Surrogate-model predictions

formula  method  ideal work of separation [J m⁻²]
tetragonal Nb₃B₂(110) on orthorhombic Ag₃Sn(001)  surrogate r2SCAN+rVV10  3
orthorhombic Ca₃SiO(100) on cubic Cu₃TaS₄(110)  surrogate r2SCAN+rVV10  1.5